Neural-network predictions

Y$_{2}$Zn$_{4}$CuBe$_{3}$ (space group P$\bar{4}$m2, No. 115); ML-DFT-r2SCAN; cohesive energy with spin-orbit coupling 3.15 eV/atom
ScMg$_{3}$Cu$_{4}$ (space group P4/mmm, No. 123); ML-DFT-r2SCAN; states at the Fermi level 0.416 per eV per atom